Surrogate-model predictions

P42/mnm NiF2(110) with a P4/mbm Mo3B2(100) overlayer
functional: surrogate r²SCAN+rVV10
remark: this method failed a lab check: work of separation
work of separation: 1.58 J/m²

R-3m RbHoS2(0001) with a C2/m As2Te3(001) overlayer
functional: surrogate r²SCAN+rVV10
work of separation: 0.29 J/m²

Cmcm HfSi2(010) with an I4/mmm Gd2BiO2(001) overlayer
functional: surrogate r²SCAN+rVV10
work of separation: 2.52 J/m²

V(110) on NiGe(210) (MnP structure)
functional: surrogate r²SCAN+rVV10
remark: this method has passed no lab check, and failed one on pairs that react
work of separation: 3.84 J/m²

I4/mcm Fe2B(101) with a Fm-3m ThSe(100) overlayer
functional: surrogate r²SCAN+rVV10
work of separation: 2.7 J/m²

F-43m InP(100) with a P63/mmc PtSn(10-10) overlayer
functional: surrogate r²SCAN+rVV10
remark: this method failed a lab check: work of separation
work of separation: 1.69 J/m²

SiO2(100) (rutile type)–Ni(001) interface
functional: surrogate r²SCAN+rVV10
remark: this method failed a lab check: a work of adhesion's change between two substrates
work of separation: 0.75 J/m²

P21/m Bi2In4S9(100) with a Cmcm DyCl3(010) overlayer
functional: surrogate r²SCAN+rVV10
work of separation: 0.19 J/m²

Cmcm NiB(111) with a P6/mmm CoSn(10-10) overlayer
functional: surrogate r²SCAN+rVV10
work of separation: 2.79 J/m²

C2/c SrAl4O7(110) on Immm Sr2PdO3(001)
functional: surrogate r²SCAN+rVV10
work of separation: 1.48 J/m²

P6/mmm TaB2(10-12) with a P6/mmm ZrB2(10-11) overlayer
functional: surrogate r²SCAN+rVV10
work of separation: 3.18 J/m²

P63/mmc BN(0001) with a R-3 Y6WO12(10-11) overlayer
functional: surrogate r²SCAN+rVV10
work of separation: 0.53 J/m²

Fm-3m LiF(100) with a R-3m Pt2Te3(0001) overlayer
functional: surrogate r²SCAN+rVV10
remark: this method failed a lab check: work of separation
work of separation: 0.2 J/m²

P6/mmm TaB2(0001) with an I4/mmm TiGa3(001) overlayer
functional: surrogate r²SCAN+rVV10
work of separation: 4.61 J/m²

I4/mmm TiGa3(101) with an I4/mcm Mo5Si3(100) overlayer
functional: surrogate r²SCAN+rVV10
work of separation: 3.66 J/m²

Fm-3m Co2MnSi(111) with a P-3m1 SiTe2(0001) overlayer
functional: surrogate r²SCAN+rVV10
work of separation: 3.11 J/m²

Pm-3m ScPt(110) with a C2/m TaTe2(20-1) overlayer
functional: surrogate r²SCAN+rVV10
work of separation: 1.3 J/m²

Sr-ended orthorhombic perovskite-structured SrZrO3(010)–Fe(110) interface
functional: surrogate r²SCAN+rVV10
remark: this method failed a lab check: a work of adhesion's change between two substrates
work of separation: 1.4 J/m²

F-43m CdS(100) on P4/nmm AgLaOS(102)
functional: surrogate r²SCAN+rVV10
work of separation: 0.95 J/m²

Pna21 CdP2(100) on Fm-3m Cs2SnCl6(100)
functional: surrogate r²SCAN+rVV10
work of separation: 0.23 J/m²

P63mc CdSe(11-20) with an I4/mmm In(110) overlayer
functional: surrogate r²SCAN+rVV10
remark: this method failed a lab check: work of separation
work of separation: 0.47 J/m²

P-3m1 SrMg2As2(0001) on Fm-3m BaF2(110)
functional: surrogate r²SCAN+rVV10
work of separation: 0.69 J/m²

Pnma ScAlO3(001) with a Fm-3m HfO2(110) overlayer
functional: surrogate r²SCAN+rVV10
work of separation: 2.29 J/m²

P63/mmc Re(0001) on P63/mmc BN(0001)
functional: surrogate r²SCAN+rVV10
remark: this method failed a lab check: work of separation
work of separation: 0.69 J/m²